These calculated values have been blurred a little, so none is exact.

This section concerns tetragonal InGaAs2(100) [zincblende (110)] with a W5Si3-type V5Si3(110) overlayer (remark: this method failed a lab check: a barrier's change between two metals on one substrate), whose ΦBp in approximate r2SCAN+rVV10 with HSE06 band edges is about 0.40 eV.
Result for amorphous Y0.8Ta0.2O1.7 on 4H-SiC (remark: a learned potential made the glass), approximate r2SCAN with hybrid band edges level, valence band discontinuity (barrier for holes from 4H-SiC into Y0.8Ta0.2O1.7): about 2.82 eV.
What does approximate r2SCAN with HSE06 band edges give for the ΦBp of the interface between crystalline Al3Cr and a-HfO2 (remark: a learned potential made the glass; doubtful)? 4.4 eV.
For a system consisting of RhPb on 3C-SiC(001) (remark: this method failed its lab check), the approximate r2SCAN with HSE06 band edges ΦBp is 1.37 eV.
For a system consisting of monolayer MoTe2 on PtTe (remark: this method failed a lab check: a barrier's change between two contacts, against spectra), the approximate r2SCAN+rVV10 with HSE06 band edges ΦBp is about 0.58 eV.
What does approximate r2SCAN+rVV10 with HSE06 band edges give for the ΦBp of orthorhombic Rh2O3(001) with a monoclinic Nb2Se3(10-1) overlayer (remark: this method failed a lab check: a barrier's change between two metals on one substrate)? about 2.06 eV.
With the approximate r2SCAN with hybrid band edges functional, the valence band discontinuity (barrier for holes from 4H-SiC into Hf0.6Si0.4O1.22N0.52) for amorphous Hf0.6Si0.4O1.22N0.52 on 4H-SiC (remark: a learned potential made the glass) works out to 1.01 eV.
Estimated ΦBp for Im-3m Ra(110) on Fm-3m NaI(110) (remark: this method failed a lab check: a barrier's change between two metals on one substrate) (approximate r2SCAN+rVV10 with HSE06 band edges): about 3.6 eV.
The approximate r2SCAN+rVV10 with HSE06 band edges value of the ΦBp for SiO2(100) (P41212) with a CsCl-type HoRh(110) overlayer (remark: this method failed a lab check: a barrier's change between two metals on one substrate; 4f levels left out) is about 4.63 eV.
Checked the approximate r2SCAN with HSE06 band edges ΦBp for the interface between Os and c-BN(110) (remark: this method failed its lab check) and got 2.46 eV.
Turning to largely disordered PtZr on amorphous ZrO2 with 7 O/nm² between them (remark: a learned potential made the glass; doubtful), the approximate r2SCAN with HSE06 band edges ΦBp amounts to about 3.83 eV.
For reference, the approximate r2SCAN+rVV10 with HSE06 band edges ΦBp for Pnma Cr3C2(001) on P31c Si3N4(10-10) (remark: this method failed a lab check: a barrier's change between two metals on one substrate) is about 2.6 eV.
With the approximate r2SCAN with hybrid band edges functional, the valence band discontinuity (barrier for holes from GaN into Al2O3) for the a-Al2O3/GaN interface (remark: a learned potential made the glass) works out to 1.3 eV.
For a system consisting of the interface between ZrGa2 and ZnO(0001) (remark: this method failed its lab check), the approximate r2SCAN with HSE06 band edges ΦBp is 3.5 eV.
